These calculated values have been blurred a little, so none is exact

Within approximate r2SCAN, Mn migration by the interstitial mechanism in ZrO2 [P21/c] (monoclinic, charge +3, unpaired electrons: 4) is found to have an energy barrier for diffusion (excluding formation) (along [1 0 1]) of 2.69 eV.
In_Cd with a neighbouring V_Cd [-1] in CdTe (zinc-blende) was studied in approximate r2SCAN, where its migration energy (in all three dimensions) equals 1.52 eV.
Within approximate r2SCAN, vacancy-mediated Se_As (V_As partner), q = +2 in GaAs (zinc-blende) (remark: The guest and the vacancy have formal charges of one sign, so they may repel, and be kept together only by the definition) is found to have a rate-limiting migration barrier (in all three dimensions) of 2.25 eV.
Vacancy-assisted Y on Hf sites (with V_Hf), q = -5 in HfO2 (polar orthorhombic) was studied in approximate HSE06 (remark: The r2SCAN search in the smaller supercell gave a path whose top lies 0.7 eV above this path's highest saddle in that same cell; The guest and the vacancy have formal charges of one sign, so they may repel, and be kept together only by the definition), where its migration barrier (along [0 0 1]) equals 2.03 eV.
Ni substituting Zn and migrating via a Zn vacancy in charge state -2 in ZnTe (zinc-blende, unpaired electrons: 2) was studied in approximate r2SCAN, where its migration barrier (in all three dimensions) equals 0.79 eV.
Within approximate r2SCAN, interstitial antimony diffusion in Al2O3 [C2/m] (θ-phase, charge +5) is found to have an activation energy for migration (along [0 1 0]) of 2.47 eV.
Within approximate r2SCAN, La-site Mg with an adjacent La vacancy [-4] in La2O3 [P-3m1] (hexagonal) (remark: The guest and the vacancy have formal charges of one sign, so they may repel, and be kept together only by the definition) is found to have a migration barrier (within the (0 0 1) plane) of 1.47 eV.
Within approximate HSE06, Hf_Sn with a neighbouring V_Sn in charge state -4 in rutile SnO2 (remark: r2SCAN's barrier changed by -0.36 eV from the smaller supercell to the larger, so it may not be converged in the cell's size) is found to have a migration enthalpy (along [0 0 1]) of 3.76 eV.